Properties predicted by machine learning (not first-principles results)

Hf2 Sc3 Te12 Tl4 Y1 (Pc), V_Sc by ML-HSE (remark: further charges may be stable) -> (0/−) defect level above the top of the valence band 0.00 eV
Ga4 S7 Sn1 (Pc), Sb_Sn by ML-r²SCAN with HSE06 band edges (remark: further charges may be stable) -> (0/−) defect level above the top of the valence band 2.34 eV
As3 Ge1 Na5 (P2_1/c), V_As by ML-r²SCAN with HSE06 band edges (remark: further charges may be stable) -> (0/−) defect level above the top of the valence band 1.05 eV
SrGeTeO6 (P312), Li on Sr's site by ML-HSE (remark: further charges may be stable) -> (0/−) defect level above the top of the valence band 1.00 eV
Ag1 In1 Si1 Te4 (I-4), In_Si by ML-DD-RSH-CAM (remark: further charges may be stable) -> (0/−) defect level above the top of the valence band 0.09 eV
yttrium oxide (Y2O3) (C2/m), F_O by ML-r²SCAN with HSE06 band edges (remark: further charges may be stable) -> (0/−) defect level above the top of the valence band 5.41 eV
Ca1 Sb2 Zn2 (P-3m1), Au_Ca by ML-r²SCAN+rVV10 with HSE06 band edges (remark: further charges may be stable) -> (0/−) defect level above the top of the valence band 0.00 eV
Cu1 S1 Sc1 Se2 Sr1 (Cmcm), Li_Sr by ML-r²SCAN with HSE06 band edges (remark: further charges may be stable) -> (0/−) defect level above the top of the valence band 0.01 eV